According to ML-r²SCAN shifted to the HSE06 gap, Cs2KYbF6 (R-3) has a RI at 589 nm of 1.41. At the ML-r²SCAN shifted to the HSE06 gap + SOC level, Cs3O(PF6) (P4/mbm) shows a RI at 589 nm of 1.50.